Surrogate-model predictions

Within ML-estimated HSE06, Si on Al's site next to Zn on Al's site in rhombohedral LaAlO3 in R-3c is found to have a binding energy when E_F lies at the conduction band's bottom of 0.29 eV. Within ML-HSE06, Br at a site normally held by N next to the Cr_i defect in beta-Si3N4 in P63/m (remark: shallow levels aren't counted) is found to have a thermodynamic +1/0 level above the valence band of 3.33 eV. Within estimated HSE06, a complex of a Cu_i interstitial and an extra, interstitial K atom in cubic diamond (C) is found to have a binding energy (positive if they attract) (between neutral defects) of 2.89 eV. Within ML-predicted HSE06, Be at a Ga site next to Ti at a Ga site in InGaZnO4 in P2/m (an ordered alloy) is found to have a binding energy (positive if they attract) (Be_Ga(-1) + Ti_Ga(+1) → Be_Ga–Ti_Ga(0)) of 0.53 eV. A nearest-neighbor pair of substitutional Fe on the Hf sublattice and a Ba_Hf substitution in ferroelectric orthorhombic HfO2 was studied in ML-estimated HSE06 (remark: shallow levels aren't counted), where its transition level for -2/-3 relative to the VBM equals 2.11 eV. Zr substituting for Al beside a Mn_Al substitution in wurtzite AlN was studied in ML-HSE06, where its binding energy of the neutral pair equals 3.06 eV. A complex of zirconium in place of one gallium atom and interstitial manganese in beta-Ga2O3 in C2/m was studied in ML-predicted HSE06 (remark: shallow levels aren't counted), where its transition level above valence band (+2/+1) equals 3.14 eV. Within ML-predicted HSE06, a complex of K at a site normally held by Zr and Ba at a site normally held by Zr at nearest-neighbour separation in baddeleyite (ZrO2) is found to have a complex binding energy, Ba_Zr(-2) + K_Zr(-3) → Ba_Zr–K_Zr(-5) of -0.38 eV. A nearest-neighbor pair of an extra, interstitial Cr atom and substitutional Te on the O sublattice in wurtzite ZnO was studied in surrogate HSE06, where its charge-conserving binding energy for Te_O(0) + Cr_i(+3) → Te_O–Cr_i(+3) equals 0.32 eV. Ta_Si with a neighbouring V_Si in TiSi2 (C54) was studied in ML-estimated r2SCAN, where its migration barrier equals 1.62 eV. Within ML-HSE06, the N_O-S_O complex in bixbyite Y2O3 is found to have a binding energy with the Fermi level at the conduction band's bottom of 0 eV. Within estimated HSE06, the Mg_Si-Cu_i pair in 4H-SiC (remark: shallow levels aren't counted) is found to have a transition level above valence band (0/-1) of 0.77 eV. A La atom occupying a Ge site beside F on the O site in argutite (GeO2) was studied in estimated HSE06 (remark: shallow levels aren't counted), where its ε(+1/0) − E_V equals 0.56 eV. The +3 state of In on interstitial sites in Si2N2O (orthorhombic) was studied in ML-predicted r2SCAN, where its rate-limiting migration barrier equals 0.98 eV. Within ML-predicted HSE06, the Mn interstitial directly beside a vacancy on the Ge sublattice in diamond-cubic Ge is found to have a complex binding energy with E_F at the valence band's top of 2.01 eV. C at a site normally held by O with the La-on-Zr substitution as its nearest neighbour in zircon, ZrSiO4 was studied in ML-HSE06 (remark: shallow levels aren't counted), where its -2/-3 charge-state transition energy above the VBM equals 4.38 eV. Within ML-predicted r2SCAN, the interstitial Au atom [+1] in rhombohedral YOF is found to have a kinetic barrier to long-range diffusion of 1.32 eV. A missing In atom beside Y on the In site in bixbyite In2O3 in Ia-3 was studied in estimated HSE06, where its binding energy (positive if they attract) (between neutral defects) equals 0.33 eV. Within ML-estimated HSE06, a vacancy left by a missing F atom as a nearest neighbour of Ti substituting for Ca in fluorite CaF2 (remark: shallow levels aren't counted) is found to have a transition level above valence band (-1/-2) of 9.38 eV. The C_As-Fe_i pair in zinc-blende GaAs was studied in ML-predicted HSE06, where its binding energy (positive if they attract) (Fermi level at mid-gap) equals 0.52 eV. Gallium on the molybdenum site beside chlorine substituting for sulfur in bulk 2H-MoS2 was studied in ML-estimated HSE06, where its equilibrium binding energy at mid-gap equals 1.53 eV. Ca on the Al sublattice with Mg substituting for Al as its nearest neighbour in θ-Al2O3 was studied in estimated HSE06, where its association energy for Ca_Al(0) + Mg_Al(-1) → Ca_Al–Mg_Al(-1) equals 0.31 eV. Pd in interstitial configuration carrying total charge +3 in TiO2 in I41/amd (anatase) was studied in ML-predicted r2SCAN, where its migration barrier equals 1.17 eV. A complex of Si substituting for O and an extra, interstitial Fe atom in Cu2O in Pn-3m was studied in ML-predicted HSE06 (remark: shallow levels aren't counted), where its E(+2/+1) − E_VBM equals 0.81 eV. Within surrogate r2SCAN, the +5 state of the P interstitial in wurtzite GaN is found to have a diffusion barrier of 2.36 eV. The C_i defect next to Si substituting for Ga in zinc-blende GaP in F-43m was studied in surrogate HSE06, where its association energy for Si_Ga(+1) + C_i(-2) → Si_Ga–C_i(-1) equals 1.53 eV. Within ML-predicted HSE06, Mn_i in charge state +3 in Sc2O3 (bixbyite) is found to have an energy barrier for diffusion (excluding formation) of 1.34 eV. Al on B's site next to P on B's site in cubic BN was studied in estimated HSE06 (remark: shallow levels aren't counted), where its energy of the +2/0 transition above the valence band top equals 4.2 eV. Sb on the Zn site next to a Co_i interstitial in zinc-blende ZnS was studied in ML-HSE06, where its stabilization energy of the pair in Sb_Zn(+1) + Co_i(+1) → Sb_Zn–Co_i(+2) equals -0.35 eV. Ca on the Hf site paired with a Na_Zr substitution in HfZrO4 in Pc (an ordered alloy) was studied in surrogate HSE06, where its binding energy of the complex formed via Ca_Hf(0) + Na_Zr(0) → Ca_Hf–Na_Zr(0) equals 1.08 eV. F_Te + V_Te complex [+3] in zinc-blende CdTe was studied in ML-estimated r2SCAN, where its rate-limiting migration barrier equals 1.16 eV. Within ML-predicted HSE06, Si hopping via vacancies in La2O3 in P-3m1 (hexagonal, on O's site, paired with a vacancy of O, charge -2) is found to have a migration energy of 2.34 eV.